Estimates for ideal, clean interfaces

Crystal  Method  Remark  Result
F-43m VFeSb(100) on Fd-3m C(100)  estimated r2SCAN+rVV10  -  work per unit area to separate the interface into two free surfaces 3.84 J/m2
Pd$_2$Si (11$\bar{2}$1) (P$\bar{6}$2m)/Nb$_3$Te$_4$ (10$\bar{1}$0) (P6$_3$/m)  estimated r2SCAN+rVV10  -  work per unit area to separate the interface into two free surfaces 1.52 J/m2
Zr$_5$Si$_3$ (10$\bar{1}$0) (P6$_3$/mcm)/GaPO$_4$ (10$\bar{1}$2) (P3$_1$21)  estimated r2SCAN+rVV10  this method failed a lab check: work of separation  work per unit area to separate the interface into two free surfaces 2.85 J/m2
AuZn (100) (Pm$\bar{3}$m)/BN (0001) (P6$_3$/mmc)  estimated r2SCAN+rVV10  this method failed a lab check: work of separation  work per unit area to separate the interface into two free surfaces 0.46 J/m2
Co$_2$AlSi$_2$ (0001) (P$\bar{3}$m1)/TiGe$_2$ (010) (Fddd)  estimated r2SCAN+rVV10  -  work per unit area to separate the interface into two free surfaces 2.08 J/m2
Cr (110)/NiGe (111)  estimated r2SCAN+rVV10  this method has passed no lab check, and failed one on pairs that react  reversible work per unit area to separate the interface into two free surfaces 3.7 J/m2
CaGe$_2$O$_5$ (100) (P$\bar{1}$)/Zr$_3$GeO$_8$ (001) (I$\bar{4}$2m)  estimated r2SCAN+rVV10  -  work per unit area to separate the interface into two free surfaces 1.23 J/m2
Li (110)/SrVO$_3$ (110)  estimated r2SCAN+rVV10  this method has passed no lab check, and failed one on pairs that react  reversible work per unit area to separate the interface into two free surfaces 1.77 J/m2
Fm-3m HfB12(111) on Fm-3m YB12(111)  estimated r2SCAN+rVV10  -  work per unit area to separate the interface into two free surfaces 6.65 J/m2
Na (110) (Im$\bar{3}$m)/MgWO$_4$ (110) (P2/c)  estimated r2SCAN+rVV10  this method failed a lab check: work of separation  work per unit area to separate the interface into two free surfaces 0.98 J/m2
Mo (110)/MgTiO$_3$ (0001)  estimated r2SCAN+rVV10  this method failed a lab check: a work of adhesion's change between two substrates  reversible work per unit area to separate the interface into two free surfaces 1.42 J/m2
HfS$_3$ (001) (P2$_1$/m)/ZrO$_2$ (110) (Pca2$_1$)  estimated r2SCAN+rVV10  -  work per unit area to separate the interface into two free surfaces 0.62 J/m2